These calculated values have been blurred a little, so none is exact.

If approximate HSE06 is used for a vacancy on the P sublattice next to Mg incorporated on the Ga sublattice (V_{P}–Mg_{Ga}) in gallium monophosphide (GaP), the resulting E(-/2-) - E_VBM is 2.05 eV.
Property: energy difference ΔE for Ga-site substitution in the first GaN atomic layer, measured from the main interface site; system: B in place of Al or Ga at the interface of AlN on GaN(0001) (2.85×10¹⁴ per cm²); approximate r2SCAN value: about -0.01 eV.
In the case of P-4m2 CdZnTe2 (001) [zincblende (100)] contacted by Pmmn Ag3Sn (001) (remark: this method failed a lab check: a barrier's change between two metals on one substrate), the p-type barrier height from approximate r2SCAN+rVV10 with HSE06 band edges is 1.1 eV.
Based on approximate r2SCAN+rVV10 with HSE06 band edges, the Ec(InSe) - Ec(WS2) for InSe/WS2 bilayer is estimated at about -0.37 eV.
For a Σ11(113) grain boundary in Ir with Si in hole 1 and H for its tight atom, we find the approximate LDA (VASP, on a learned potential's structure, grain ang: 16, mesh ang: 48, relaxed ang: 10) mean segregation energy ΔE_seg per point defect to be about -1.00 eV.
Q: What is the approximate r2SCAN vacancy formation energy (Evf) for V_{Mo}-mediated W_{Mo} diffusion in molybdenum (Mo)? A: about 2.97 eV.
Within approximate HSE06, the E(+/0) - E_VBM for Nb incorporated on the Zr sublattice next to Hf incorporated on the Zr sublattice (Nb_{Zr}–Hf_{Zr}) in baddeleyite (zirconium(IV) oxide) comes to 3.8 eV.
The approximate HSE06 value of the pair binding energy (positive means attraction) for (Ga_{Zr}-V_{O})^2- formed from Ga_{Zr}^- + V_{O}^- for Ga on Zr's site next to a vacancy of O in monoclinic ZrO2 (P21/c) is about 1.26 eV.
When CaMg/amorphous HfO2 (remark: a learned potential made the glass) is treated with approximate r2SCAN, the work of separation W_sep without relaxation is about 2.29 J/m^2.
Approximate r2SCAN | In interstitial migration in lanthanum sesquioxide (La2O3) (P-3m1, hexagonal, charge state +3) (remark: The lowest form's or the saddle's largest moves, in the smaller cell and then in HSE06, add up to over 0.8 Å, so HSE06's value is less sure) | migration energy in the (0 0 1) plane | 1.58 eV
The approximate r2SCAN result for the upper-bound estimate of the three-dimensional migration energy barrier of Ta interstitial migration in zirconium(IV) silicate (ZrSiO4) (I41/amd, zircon-type, charge state +5) is 2.93 eV.
Based on approximate HSE06 + spin-orbit coupling, the Ec(InP) - Ec(In0.625Al0.375As) for the In0.625Al0.375As/InP interface, coherently strained to (110)-oriented GaAs0.1875Sb0.8125 is estimated at 0.10 eV.
The Ec(CdZnTe2) - Ec(GeS) obtained with approximate r2SCAN+rVV10 with HSE06 band edges for the P-4m2 CdZnTe2 (100) [zincblende (110)]/Pnma GeS (001) interface is about -0.67 eV.
